Surrogate-model predictions

ferroelectric orthorhombic HfO<sub>2</sub>, fluorine-iron pair (F<sub>O</sub>–Fe<sub>Hf</sub>) by surrogate DFT-HSE06 => E<sub>b</sub> (neutral defects, positive = bound) 4.73 eV